compound; space group; system; functional; surface energy per unit area [J m-2]
gadolinium monotelluride; P6_3/mmc, hexagonal; (20-23) facet; ML-DFT (r2SCAN); 0.7
Ag2MgCu2; P4/mbm; (112) surface; ML-DFT (r2SCAN); 1.1
MgRhSr; P4/nmm, tetragonal; (001) facet; ML-DFT (r2SCAN); 0.3
Al9Au15In8Ru3Sb5; I4/mmm, tetragonal; (110) facet; ML-r2SCAN+rVV10; 1.1